Machine-learning estimates, not calculations

- GaN (gallium(III) nitride), Fe on the Ga site paired with Y on the Ga site: estimated HSE association energy (Fermi energy at the valence band edge, energy released on pairing) 0.13 eV
- α-quartz silicon dioxide, N_i migration, charge state +3: ML-HSE migration barrier 1.39 eV
- bixbyite indium(III) oxide (space group Ia-3), P on the In site paired with P on the In site: ML-estimated HSE association energy (P_In× + P_In•• ⇌ (P_In-P_In)••, energy released on pairing) 1.45 eV
- InP (indium(III) phosphide), Ti_i migration, charge state +1: surrogate HSE migration barrier 1.39 eV
- ZnTe (zinc telluride), Te-vacancy-assisted migration of Te-site F, charge state +1: ML-predicted HSE migration barrier 1.99 eV
- hexagonal boron nitride, N-vacancy-assisted migration of N-site Cl, charge state +3: ML-estimated HSE migration barrier 5.26 eV
- A-type lanthana, N on the O site paired with Cr in an interstitial position: estimated HSE (remark: shallow levels aren't counted) ε(1−/2−) − Ev 5.03 eV
- monoclinic HfO2 (space group P21/c), Re on Hf's site next to a vacancy of Hf: ML-predicted HSE association energy (Fermi level at the host's own trapped hole's level, energy released on pairing) -0.78 eV
- ZnO (zinc(II) oxide), Zn-vacancy-assisted migration of Zn-site Y, charge state -1: ML-estimated r²SCAN migration barrier 1.28 eV
- diamond cubic Si (space group Fd-3m), Ag on Si's site next to interstitial Si: surrogate HSE association energy (Ag_Si× + Si_i× ⇌ (Ag_Si-Si_i)×, energy released on pairing) 3.09 eV
- tungstenite (tungsten disulphide) (space group P63/mmc), In on the W site paired with Se on the S site: ML-predicted HSE association energy (Fermi energy at the conduction band edge, energy released on pairing) -0.08 eV
- HfSiO4 (hafnium orthosilicate) (space group I41/amd), In on the Hf site paired with Se on the O site: ML-HSE association energy (In_Hf′ + Se_O•• ⇌ (In_Hf-Se_O)•, energy released on pairing) 1.28 eV
- HfZrO4 (space group Pc), As on O's site next to a vacancy of O, an ordered alloy: ML-HSE association energy (neutral pair from neutral constituents, energy released on pairing) 2.53 eV
- α-aluminum oxide, S on the O site paired with H in an interstitial position: ML-predicted HSE association energy (S_O× + H_i′ ⇌ (S_O-H_i)′, energy released on pairing) 0.17 eV
- AlN (aluminum nitride), Co in an interstitial position paired with the N self-interstitial: ML-predicted HSE association energy (Co_i• + N_i′ ⇌ (Co_i-N_i)×, energy released on pairing) 1.7 eV
- monoclinic zirconium dioxide (space group P21/c), Fe on the Zr site paired with Ga on the Zr site: estimated HSE association energy (neutral pair from neutral constituents, energy released on pairing) 0.61 eV
- TiO2 (space group I41/amd), Ga migration by the interstitial mechanism, anatase, charge +1: surrogate r²SCAN migration barrier 1.01 eV
- rutile germania, Br_i migration, charge state +1: surrogate r²SCAN migration barrier 0.58 eV
- zincblende zinc sulphide, Ti_i migration, charge state +1: ML-estimated r²SCAN migration barrier 1.22 eV
- wurtzite beryllia (space group P63mc), B on the Be site paired with Hf on the Be site: ML-predicted HSE association energy (B_Be′′′ + Hf_Be× ⇌ (B_Be-Hf_Be)′′′, energy released on pairing) 3.2 eV
- Rh (rhodium metal), Rh-vacancy-assisted migration of Rh-site Ag: ML-r²SCAN migration barrier 1.81 eV
- InGaZnO4 (IGZO) (space group P2/m), Ga antisite on the O site paired with Te on the O site, an ordered alloy: ML-HSE association energy (Ga_O′ + Te_O× ⇌ (Ga_O-Te_O)′, energy released on pairing) 0.75 eV
- cubic cerium dioxide, Ag on the Ce site paired with N on the O site: ML-estimated HSE association energy (Ag_Ce′′ + N_O•• ⇌ (Ag_Ce-N_O)×, energy released on pairing) 2.56 eV
- Si2N2O (disilicon dinitride oxide) (space group Cmc21), F on the O site paired with Fe in an interstitial position: ML-estimated HSE (remark: shallow levels aren't counted) ε(1+/0) − Ev 3.21 eV